ML-HSE06 predicts that Ge3O7 (Pbcn) has an estimated E_gap of 3.69 eV.
ML-HSE06 gives tetragonal Cs2Th(AsO4)2 (I41/amd, No. 141) an estimated E_gap of 5.82 eV.
ML-HSE06 gives tetragonal SrRuZn2Ga (P4/mmm, No. 123) an estimated E_gap of 0.00 eV.
ML-HSE06 gives monoclinic Mg2Ga2PN5 (Cm, No. 8) an estimated E_gap of 3.64 eV.